ML-r²SCAN+rVV10 gives Y2PtSe4 (P212121, No. 19) (at T = 300 K) an isotopically pure lattice thermal conductivity of 1.20 W/m-K. ML-r²SCAN predicts that ZnAl2SnO6 (P-1, No. 2) has an isotopically pure average lattice thermal conductivity at room temperature (r2SCAN, BTE) of 8.9 W/m-K.